ZnGa₂Te₄ (zinc gallium telluride) (No. 82), Teᵢ migration, path: the easiest; ML-r2SCAN+rVV10 on a learned potential's paths; activation energy for migration 0.38 eV
Mo₂Co₃Ir₃ (No. 187), vacancy-mediated molybdenum self-diffusion, path: the easiest; ML-r2SCAN on a learned potential's paths; activation energy for migration 2.21 eV
Pr4N2Cl (R-3m), (0001) surface; ML-RPBE; DFT-RPBE adsorption energy E_ads of N -1.29 eV
Rh₂CuGe (No. 225), (110) slab; ML-r2SCAN; E_vac − EF 4.84 eV
La4AuSiC2 (P-6m2); ML-r2SCAN; shear modulus μ 20.9 GPa
Ba₆Ti₂Cr₂Ni₃O₂₀ (No. 139); ML-r2SCAN+U; plasma energy 1.28 eV
film of Zr₃In on amorphous ZrO₂, interfacial oxygen 4.5 nm⁻²; ML-r2SCAN (remark: a learned potential made the glass); work of separation with slabs frozen at the interface geometry 3.78 J/m²
GaSe (gallium selenide) (No. 160), bromine-for-selenium substitution (Br_Se); ML-r2SCAN+rVV10 with HSE06 band edges (remark: further charges may be stable); (+1/0) donor level above the valence band 1.24 eV
Cs₄Rb₂Zn₂O₅ (No. 12); ML-r2SCAN; bulk modulus B0 28.7 GPa
La₄CeGe₂P (No. 10); ML-r2SCAN+rVV10; plasma energy 1.50 eV
AgIn₂P₅ (No. 121); ML-HSE06+D3; formation enthalpy -0.09 eV per atom
Cu₂HgSiSe₄(010) (Pmn2₁) on a CuCrO₂(11̄02) (R3̄m) substrate; ML-r2SCAN+rVV10 with HSE06 band edges; valence band lineup (Cu₂HgSiSe₄ measured from CuCrO₂) 0.39 eV
VPt₂/β-Ga₂O₃(2̄01) interface; ML-r2SCAN with HSE06 band edges (remark: this method failed a lab check); barrier height ΦBn 0.22 eV
CdMnGa₄S₈ (No. 5); ML-r2SCAN and HSE06; low-frequency dielectric constant 8.3
LaTaTe₄ (No. 15), (100) slab, from the bulk band edges; ML-r2SCAN; valence band maximum below the vacuum level 5.25 eV
TiMn2N4 (Immm); ML-r2SCAN; plasma energy 2.48 eV